Q: What does ML-HSE06 give for ordered K0.5Li0.5BaLa3FeO9 [#55]?
A: The predicted band gap is 1.44 eV.

Task: estimate the ML-r2SCAN with HSE06 band edges result for a N_O center in Ba2LaSbO6 [#148] (remark: further charges may be stable).
Answer: transition level ε(0/-1) measured from the VBM 2.26 eV

Q: What does ML-HSE06+SOC give for In0.125Ga0.875P/Al0.375Ga0.625As0.75P0.25 on GaAs(001) (remark: this method failed a lab check)?
A: The VBO (In0.125Ga0.875P relative to Al0.375Ga0.625As0.75P0.25) is -0.04 eV.

Q: What does ML-r2SCAN give for amorphous As67Sb5Se18Ta10 (remark: a learned potential made the glass)?
A: The low-frequency dielectric constant is 18.2.